Approximate values from a learned model for known or invented materials (not first-principles results):

When cobalt-iron-tungsten-niobium glass (44 at.% Co, 28 at.% Fe, 25 at.% W and 3 at.% Nb) is calculated with ML-DFT (r2SCAN) (remark: a learned potential made the glass), the density is 11.97 g/cm³. When Ga₄IrIn (space group #12) is calculated with ML-DFT (r2SCAN), the bulk modulus is 87 GPa. When In0.1875Ga0.8125As0.75Sb0.25/In0.625Ga0.375As on InAs(110) is calculated with ML-HSE06 + SOC (remark: this method failed a lab check), the electron barrier from the first layer into the second is -0.13 eV. We ran ML-RPBE on Heusler Co₂VAl(110) surface and found that its adsorption energy of C by RPBE is 1.18 eV. When a film of Nb₃Sn(110) on GeSb₂Te₄(0001) is calculated with ML-r²SCAN+rVV10 with HSE06 band edges (remark: this method failed a lab check), the electron barrier is 0.13 eV. When BaLa₂Pt₉ (space group #166) is calculated with ML-DFT (r2SCAN), the shear modulus is 54 GPa. When a vanadium atom occupying a Sr lattice site in SrBi₂O₄ (space group #12) is calculated with ML-hybrid DFT (HSE06) (remark: further charges may be stable), the transition level above valence band (0/-1) is 3.43 eV. We ran ML-hybrid DFT (HSE06) on Mg₃₁ZnO₃₂(100) surface (space group #123) (from the bulk band edges) and found that its ionization potential is 5.78 eV. We ran ML-r²SCAN+U on CuNiGe₂O₆ (space group #122) and found that its estimated band gap is 1.79 eV. We ran ML-DFT (r2SCAN) on Sr₆CaSn(AlO₃)₆(112̄0) surface (space group #148) and found that its ionization potential is 3.98 eV. When a Cl_O center in Ge(SeO₃)₂ (space group #14) (in the growth environment that most promotes this defect) is calculated with ML-r²SCAN with HSE06 band edges (remark: further charges may be stable), the formation energy with Fermi level in mid gap is 2.42 eV. We ran ML-r²SCAN+rVV10 on a PdGa(110)/TiO₂(101) (I4₁/amd) junction, lattice match 2 (remark: this method failed a lab check) and found that its work of separation is 0.79 J/m². When a neutral O vacancy in Gd2ZrO5 (space group Cmcm) (O-rich) is calculated with ML-r²SCAN+U, the formation energy is 6.72 eV. When Cr on Mg's site in MgO (space group Fm-3m) is calculated with ML-PBE0 (remark: further charges may be stable), the transition level above valence band (0/-1) is 6.62 eV. We ran ML-r²SCAN+U on Ra₂NbVO₆ (space group #139) and found that its mean electron effective mass is 0.75 electron masses. When Ti7Cr2GeO19 (space group Pmma) is calculated with ML-DFT (r2SCAN) (remark: without LO-TO splitting), the highest zone-center phonon frequency is 831 cm⁻¹. We ran ML-DFT (r2SCAN) on BaAuGa(202̄1) surface (space group #194) and found that its work function is 2.74 eV. When Au on Fe's site in K3Fe3Se5 (space group P-1) is calculated with ML-r²SCAN+rVV10 with HSE06 band edges (remark: further charges may be stable), the transition level above valence band (0/-1) is 1.11 eV. When RbIr₅Ge₂(100) surface (space group #71) is calculated with ML-DFT (r2SCAN), the work function is 3.89 eV. When Mg₂GeP₄PdSe₇ (space group #2) (300 K) is calculated with ML-r²SCAN+rVV10, the isotopically pure lattice thermal conductivity is 2.34 W/(m K). When ThSnSe₃S (space group #31) is calculated with ML-r²SCAN+rVV10, the bulk modulus is 49.3 GPa. When In on Cd's site in CdV2O6 (space group C2/m) is calculated with ML-hybrid DFT (HSE06) (remark: further charges may be stable), the transition level above valence band (+1/0) is 2.76 eV. We ran ML-DFT (r2SCAN) on largely disordered Mg3W on amorphous ZrO2 (remark: a learned potential made the glass; this method failed a lab check) and found that its effective work function is 3.53 eV. When Rh₃Si₅ (space group #118) is calculated with ML-DFT (r2SCAN), the estimated band gap is 0.00 eV. We ran ML-r²SCAN+rVV10 on a V_Sb[0] center in CsKSb (space group #62) (Sb-rich chemical potentials) and found that its formation energy is 1.60 eV. We ran ML-DFT (PBEsol) on ThOs(110) surface (space group #221) and found that its work function is 3.23 eV. When the interface between CuAl₂ and Ga₂AsSb(001) is calculated with ML-r²SCAN with HSE06 band edges (remark: this method failed a lab check), the electron barrier is 0.08 eV. We ran ML-DFT (r2SCAN) on PbSeO4 (space group C2/c) and found that its static dielectric constant is 23.3. When a film of CoSn on amorphous HfO₂ is calculated with ML-DFT (r2SCAN) (remark: a learned potential made the glass; this method failed a lab check), the effective work function is 4.35 eV. When Tl₂CuGe₂S₄ (space group #166) is calculated with ML-r²SCAN+rVV10, the estimated band gap is 0.00 eV. We ran ML-HSE06 + SOC on the GaAsSb (93.75% Sb)/InAlP (87.5% In) interface grown on GaAs(001) (remark: this method failed a lab check) and found that its hole barrier from the first layer into the second is 1.47 eV. When Sc₂MgS (space group #160) is calculated with ML-DFT (r2SCAN), the formation energy is -1.02 eV per atom.